About these data: all values are estimated by a machine-learned model of the named method and are neither calculated nor measured. Some random noise has been added.

ML-r2SCAN+rVV10 predicts the work of adhesion (energy per area to part the interface into relaxed surfaces, leaving the impurity where the energy is lower) for ZrO2-ended cubic perovskite-type BaZrO3(001) covered first with an amount of H equivalent to 0.71 ML and then with TiAl(101) (remark: this method failed a lab check: a work of adhesion's change between two substrates) to be 0.7 J/m².
According to ML-r2SCAN+rVV10, the relaxed separation energy per unit area for the In(101)/ZnO(11-20) (wurtzite structure) interface with 10.3 atoms of B per square nanometre (remark: this method failed a lab check: a work of adhesion's change between two substrates) equals 0.7 J/m².
Density functional theory with ML-r2SCAN+rVV10 puts the relaxed separation work (lower of the values for leaving the impurity on the film or on the substrate) for the interface between Pd(111) and rock salt-type CaO(110) containing C at 13.2 atoms per nm² (remark: this method failed a lab check: a work of adhesion's change between two substrates) at 1.97 J/m2.
Based on ML-r2SCAN, the impurity-modified work of separation for the Tl(0001)/Ti-ended 211 MAX-type Ti2AlC(0001) interface with O at 5.5 atoms per nm² (remark: not checked against measurements) is estimated at about 0.6 J/m².
The ML-r2SCAN+rVV10 prediction for the interfacial work of separation (both surfaces relaxed, impurity retained by the one that binds it more strongly) of RuAl(110)/Hf-ended orthorhombic perovskite-type SrHfO3(101) with 9.0 atoms of O per square nanometre between film and substrate (remark: this method failed a lab check: a work of adhesion's change between two substrates) is 1.4 J/m².
For the Ru(0001)/BaO-ended BaZrO3(001) (cubic perovskite structure) interface with an amount of C equivalent to 0.59 ML (remark: this method failed a lab check: a work of adhesion's change between two substrates), we find the ML-r2SCAN+rVV10 relaxed work of adhesion to be 1.6 J/m2.
If ML-r2SCAN+rVV10 is used for Mo2C(111) (ζ-Fe2N structure) coated with Re(0001), with N impurities at 8.2e14 cm⁻² at the boundary (remark: this method has passed no lab check, and failed one on pairs that react), the resulting relaxed separation work is about 3.04 J/m².
The ML-r2SCAN+rVV10 prediction for the relaxed work of separation of a film of Cr(110) on TaN-ended TaN(11-21) (ε-TaN structure) with a sheet density of 2.9e14 F atoms per cm² at the interface (remark: this method has passed no lab check, and failed one on pairs that react) is 2.6 J/m2.
With exchange and correlation described by ML-r2SCAN, the work of separation for a layer of Al(111) on a substrate of β-silicon nitride-type Si3N4(10-10) with O at an areal density of 11.3 nm^-2 sandwiched between them (remark: not checked against measurements) is 3.5 J/m².
ML-r2SCAN+rVV10 relaxed work of separation for the Pd(001)/MoO2(-101) (tugarinovite structure) stack with 7.4e14 S atoms per square centimetre between the layers (remark: this method has passed no lab check, and failed one on pairs that react): 0.3 J/m².
The ML-r2SCAN work of separation (relaxed separated slabs minus the joined interface, per unit area, with the impurity on its preferred side) for Rh(001) on δ-MoN-type MoN(10-11) with Cl impurities at 1.0e15 cm⁻² trapped beneath the film (remark: not checked against measurements) is 1.12 J/m².
Note that the ML-r2SCAN relaxed work of adhesion for the TiN(001)/anti-CdI2-type Ta2C(01-11) boundary decorated with 6.7 atoms/nm² of Cl (remark: not checked against measurements) is about 0.0 J/m².
If you need the work of separation for Ta(110) on δ-MoN-type MoN(10-10) with H at 0.22 monolayer coverage where the two meet (remark: not checked against measurements), ML-r2SCAN gives 3.53 J/m².
The ML-r2SCAN number for the interfacial work of separation (both surfaces relaxed, impurity retained by the one that binds it more strongly) of the Ag(111)/molybdenum disilicide-type WSi2(001) interface after the addition of H at a coverage of 1/3 ML (remark: not checked against measurements) is about 1.64 J/m2.
